# ML estimates for known or invented materials

formula, symmetry, case, functional, remark, result
a-SiO2–crystalline TaZrC2 interface, -, -, ML-r²SCAN, a learned potential made the glass, unrelaxed work of separation 1.05 J/m²
Ir2Ga2Ge, Pbcn, -, ML-r²SCAN, -, plasma frequency 3.76 eV
NaTbS2, R-3m, -, ML-r²SCAN, -, electron effective mass 0.53 m0
Lu3ScO6, Cmc21, "(100)-oriented surface, from the bulk band edges", ML-HSE06, -, ionization potential (IP) 5.30 eV
amorphous hafnium zirconium lead oxide (Hf0.45Zr0.29Pb0.26O1.74), -, -, ML-r²SCAN, a learned potential made the glass, static dielectric constant 21.7
Ga2CrO2, P2/c, -, ML-r²SCAN, -, estimated E_gap 0.00 eV
Ti2CrGa5, P4/mmm, -, ML-r²SCAN, -, estimated E_gap 0.00 eV
Ag2SeF6, P42/mnm, -, ML-r²SCAN, without LO-TO splitting, highest phonon wavenumber at q = 0 (without LO–TO splitting) 515 1/cm
AgInI4O12 bilayer, -, -, ML-r2SCAN+rVV10, this method failed a lab check, work of separation 0.777 J/m²
GeZr2O, Pnna, (210) surface, ML-RPBE, -, DFT (RPBE) adsorption energy for N* -1.70 eV
"In0.75Ga0.25As0.875Sb0.125–ZnTe heterointerface, coherently strained to (110)-oriented In0.75Ga0.25As", -, -, ML-HSE06 + SOC, this method failed a lab check, valence-band offset (In0.75Ga0.25As0.875Sb0.125 minus ZnTe) 0.21 eV
FeBiVO5, Amm2, -, ML-HSE06, -, estimated E_gap 2.17 eV
Rb2In2Sc2I, I4/mmm, (103)-oriented surface, ML-PBEsol, -, work function φ 2.78 eV
single-layer HfSe2 contacted by 1T-TaS2, -, -, ML-r2SCAN+rVV10, -, unrelaxed work of separation W_sep 0.27 J/m²
GaGdO3, R32, Mg on Gd's site, ML-r2SCAN with HSE06 band edges, further charges may be stable, acceptor ionization energy (0/-) 0.92 eV
PHS2, Pna21, (201)-oriented surface, ML-r2SCAN+rVV10, -, surface energy 0.15 J/m²
a-Ga28.8Mg19.2O31.2N20.8, -, -, ML-r2SCAN+rVV10, a learned potential made the glass, formation energy per atom (E_form) -1.65 eV/atom
BiAs2Ir3S3, P42/m, -, ML-r²SCAN, -, static εr 23.9
amorphous Si56Ni35W9 oxide, -, -, ML-r²SCAN, a learned potential made the glass, static dielectric constant 5.93
Hf6Zr20FeN27, Fm-3m, -, ML-r²SCAN, -, ΔEf -1.86 eV/atom
Cu(111) on VN(110) (rock salt structure), -, -, ML-r2SCAN+rVV10, this method failed a lab check, work of separation 2.84 J/m²
orthorhombic Ag3PS4(110) covered by cubic SrS(100), -, -, ML-r2SCAN+rVV10 with HSE06 band edges, -, valence-band offset (SrS minus Ag3PS4) -0.22 eV
Se36H38N4O2, C2, -, ML-r2SCAN+rVV10, -, estimated E_gap 1.10 eV
KYCd4S6, R-3m, -, ML-HSE06, -, ΔEf -1.15 eV/atom
Tl4O2(CO2), P-3m1, -, ML-r2SCANh, -, static εr 17.1
YIr2/Si(001) stack, -, -, ML-r²SCAN, -, interfacial energy per unit area (γ_int) -0.15 J/m²
double perovskite La2MgZrO6, -, -, ML-r2SCAN+rVV10, -, bulk modulus K 156 GPa
PdCuIn4, P4/mmm, -, ML-r²SCAN, -, modulus of rigidity (G) 31.6 GPa
Cu5RhZn7, Imm2, -, ML-r²SCAN, -, plasma frequency 5.21 eV
BiAgTeF2, Cmcm, -, ML-HSE06, -, estimated E_gap 1.82 eV
Ta4ZnC2P, P-6m2, -, ML-r²SCAN, -, plasma frequency 3.86 eV
"a-C-H-Si-O (29 at.% H, 23 at.% Si and 5 at.% O, balance C, ρ = 2.197 g/cm³)", -, -, ML-r2SCAN+rVV10, a learned potential made the glass, modulus of elasticity in tension 141 GPa